Estimated by a model fitted to DFT

ML-r2SCAN+rVV10 run on MgS(100) (Fm-3m) on a CaZrO3(010) (Pnma) substrate finished: work of separation = 0.81 J/m²
ML-r2SCAN+rVV10 run on Pd(100) (Fm-3m) on a SnF3(100) (Fm-3m) substrate (remark: this method failed a lab check: work of separation) finished: work of separation = 0.63 J/m²
ML-r2SCAN+rVV10 run on Pm-3m Sr3BiN(110) on Fd-3m MgSc2S4(110) finished: work of separation = 1.55 J/m²
ML-r2SCAN+rVV10 run on Cu2SnTe3(010) (Imm2) on a NaN3(01-12) (R-3m) substrate (remark: this method failed a lab check: work of separation) finished: work of separation = 0.2 J/m²
ML-r2SCAN+rVV10 run on LaRhO3(001) (Pnma) on a KBr(110) (Fm-3m) substrate finished: work of separation = 0.66 J/m²
ML-r2SCAN+rVV10 run on Ta(110) (Im-3m) on a MgGeN2(100) (Pna2_1) substrate (remark: this method failed a lab check: work of separation) finished: work of separation = 3.1 J/m²
ML-r2SCAN+rVV10 run on YGe(111) (Cmcm) on a Co2MnGe(100) (Fm-3m) substrate finished: work of separation = 3.29 J/m²
ML-r2SCAN+rVV10 run on Ca(111)/MoN(10−10) interface (remark: this method has passed no lab check, and failed one on pairs that react) finished: work of separation = 2.35 J/m²
ML-r2SCAN+rVV10 run on Pm-3m LuMg(110) on P63/mmc Nd(0001) finished: work of separation = 1.89 J/m²
ML-r2SCAN+rVV10 run on Zr(10-10) (P6_3/mmc) on a Nb3B4(001) (Immm) substrate finished: work of separation = 4.35 J/m²
ML-r2SCAN+rVV10 run on Co(0001) (P6_3/mmc) on a BaMoO3(100) (Pm-3m) substrate finished: work of separation = 2.27 J/m²
ML-r2SCAN+rVV10 run on Pnma TiSi(110) on Fm-3m SrF2(110) (remark: this method failed a lab check: work of separation) finished: work of separation = 0.87 J/m²